At the ML-r2SCAN+rVV10 level, amorphous Si86Al9B5 oxide (remark: a learned potential made the glass) shows a Young's modulus of 67 GPa.
At the ML-r2SCAN meta-GGA level, Ga3Y5O12 (space group Pm) (temperature: 300) shows a mean lattice thermal conductivity with one isotope of each element at 300 K by the Boltzmann equation in r2SCAN of 7.2 W/(m K).
According to ML-DFT (PBEsol), PtIn2Te5 (space group R-3m) has a shear modulus of 17.8 GPa.
According to an ML model of the study of adsorption in HSE06 (starting from r2SCAN's structures), the (001) surface of Zr4VSi3 (space group I4/mcm) has an adsorption energy of OH by HSE06 of -2.35 eV.
According to ML-r2SCAN+rVV10 and HSE06, Ca5GeSe6 (space group C2/m) has an electronic permittivity of 6.03.
According to ML-r2SCAN meta-GGA, the Ge2MnGa(114) surface (space group I4/mmm) has an adsorption energy of O by r2SCAN of -0.14 eV.
According to ML-r2SCAN meta-GGA, CsCaDySe3 (space group P1) (remark: 4f levels left out) has a predicted band gap of 2.43 eV.
According to an ML model of a dielectric-dependent hybrid + SOC, the PbTiO3/Ba0.5Sr0.5Zr0.5Ge0.5O3 interface on a (001) BaSn0.25Ti0.75O3 substrate (remark: this method failed a lab check) has an electron barrier from the first layer into the second of 2.57 eV.
According to ML-r2SCAN+rVV10 with HSE06 band edges, cubic CdSe (100) with a Nb5B6 (010) overlayer (remark: this method failed a lab check) has an electron barrier of 0.02 eV.
At the ML-r2SCAN+rVV10 level, MgCu2 (111) deposited on Ti6Ge5 (011) (remark: this method failed a lab check) shows a work of separation of 2.91 J/m².
According to ML-HSE06 + SOC, the AlAsSb (25% Sb)/ZnMgS (37.5% Zn) interface on a (001) InP substrate (remark: this method failed a lab check) has a hole barrier from the first layer into the second of 1.86 eV.
According to ML-r2SCAN+rVV10, Hg3ScAsS3 (space group P21/c) has a mean electron mass of 0.214 electron masses.
According to ML-PBEsol+U, Gd2CuO4 (space group P4/ncc) (remark: without LO-TO splitting) has a top optical phonon of 606 cm⁻¹.
According to ML-r2SCAN meta-GGA, a dilute Ca solute in Zr (space group P63/mmc) has a heat of solution from its element of 1.10 eV.
According to ML-r2SCAN+rVV10 with HSE06 band edges, Re(0001) on NaF(001) (rock salt structure) has an electron barrier of 4.17 eV.
At the ML-r2SCAN meta-GGA level, the CeTi2W12C15(10-12) surface (space group P63/mmc) shows a work function of 4.51 eV.
At the ML-r2SCAN+U level, WO(SbO4) (space group P212121) (remark: without LO-TO splitting) shows a top optical phonon of 985 cm⁻¹.
At the ML-HSE06 + SOC level, the In0.9375Al0.0625As0.5P0.5/MgSSe (68.75% Se) interface on a (001) AlP0.4375Sb0.5625 substrate (remark: this method failed a lab check) shows a hole barrier from the first layer into the second of 1.76 eV.
At the ML-r2SCAN+rVV10 level, the (11-21) surface of Be2Zn2Sb2O (space group P63/mmc) shows a surface energy of 0.46 J/m².
At the ML-r2SCAN+rVV10 level, Cu12Sb3As4P (space group P-3m1) shows an energy of formation of 0.05 eV per atom.
At the ML-r2SCAN meta-GGA level, CuPtMgIn (space group F-43m) shows a plasma frequency of 8.05 eV.
At the ML-r2SCAN+rVV10 level, glassy Si0.61Hf0.32Zr0.07O2 (remark: a learned potential made the glass) shows a density of 4.45 g/cm³.
At the ML-r2SCAN meta-GGA level, a dilute Sr solute in Y (space group I4/mmm) shows a heat of solution from its element of 0.77 eV.
According to ML-r2SCAN meta-GGA, Y on amorphous Al2O3 (remark: a learned potential made the glass) has a unrelaxed work of separation of 4.11 J/m².
At the ML-r2SCAN meta-GGA level, Mg3ZrGa3Fe18Mo (space group R3m) shows a predicted band gap of 0.00 eV.
At the ML-HSE06 + SOC level, Mn2HgGeSe2S2 (space group C2) shows a mean electron mass of 0.48 electron masses.
According to an ML model of a learned potential, glassy Si0.64Ba0.36OxNy (N/(N+O) = 0.35) has a density of 3.80 g/cm³.
At the ML-r2SCAN+rVV10 level, MgZnAs2 (space group C2/m) shows a bulk modulus of 62 GPa.
At the ML-RPBE level, the Y3Mg3TePd3(011) surface (space group P21/c) shows an adsorption energy of OOH by RPBE of 1.63 eV.
At the ML-DFT (PBEsol) level, Al2CTe (space group P63/mmc) shows a bulk modulus of 92 GPa.
At the ML-HSE06 hybrid DFT level, Ce6TiSi2Rh2S17 (space group P3) shows a predicted band gap of 1.64 eV.
According to an ML model of a dielectric-dependent hybrid + SOC, the La0.5Bi0.5ScO3/PbHf0.25Sn0.75O3 interface on a (001) Ba0.5Ca0.5Hf0.75Ge0.25O3 substrate (remark: this method failed a lab check) has a hole barrier from the first layer into the second of 0.24 eV.